Estimates, from a fitted model

# ML-estimated bulk modulus [GPa]; ML-estimated θ_D [K]
La0.25Nd0.75VO4 is 110, 380
Ba3MoNb0.92Ta0.08O8.5 is 70, 320
YPbAg2 is 74, 180
HfNbTmTi is 90, 210
GdGa12 is 69, 270
Sn0.75Sr0.25MoO4 is 100, 420
Mg2Nb4SiPb6O20 is 100, 340
NiSe3S10 is 15, 200
C5I4 (Pbcn) is 11, 140
Lu3Os is 80, 190
Pd2Mo3O is 280, 390
Mn9Ti2O8 (Pnma) is 120, 450
RbCu3O2 is 20, 190
ZrTe0.6S1.4 is 37, 230
Zn0.9Fe0.1Se is 62, 260
YBePt3 is 170, 290